# Machine-learning estimates for known or invented materials

formula  symmetry  system  theory  remark  result
orthorhombic PdHgCuSc2  Cmmm  -  ML-r2SCAN meta-GGA  -  shear elastic modulus 35.1 GPa
rhombohedral In7AsP6  R3  temp. 300 K  ML-r²SCAN+rVV10  -  isotopically pure lattice thermal conductivity 35 W m⁻¹ K⁻¹
tetragonal GaNi12As3  P4/mmm  -  ML-r2SCAN meta-GGA  -  E_form -0.18 eV/atom
non-crystalline La2O3–HfO2–Y2O3–MgO (39 mol% La2O3, 36.8 mol% HfO2, 8.1 mol% Y2O3, 16.2 mol% MgO)  -  -  ML-r²SCAN+rVV10  a learned potential made the glass  E_form -3.66 eV/atom
non-crystalline Al0.81Ta0.19O1.17N0.35  -  -  an ML model of a learned potential  -  mass density 4.39 g/cm3
Sr3SiO5 (101) (P4/ncc)/CaMg2N2 (0001) (P-3m1)  -  -  ML-r²SCAN+rVV10 with HSE06 band edges  -  barrier height for holes going from Sr3SiO5 to CaMg2N2 -2.41 eV
orthorhombic Ba2HgAu2O6  Pnnm  -  ML-r²SCAN0  without LO-TO splitting  top zone-centre optical mode 678 cm-1
monoclinic AuAl2Ti3O4(10-1) surface  P21  -  ML-r2SCAN meta-GGA  -  workfunction 3.69 eV
trigonal Pr2O2S  P-3m1  -  ML-r²SCAN, quasi-harmonic to first order  -  r2SCAN-calculated average linear thermal expansivity at T = 300 K 8.8 ppm/K
monoclinic Ni4Be6Na3K2B5O20  C2/m  neutral V_O, μ_O at the O-rich limit  ML-HSE06 hybrid DFT  -  formation energy 5.90 eV
TiPd5Sc4  P4/mmm  -  ML-r2SCAN meta-GGA  -  plasma frequency 5.16 eV
monoclinic Ti3Zr3Ge2P  Pm  -  ML-r2SCAN meta-GGA  -  plasma frequency 2.57 eV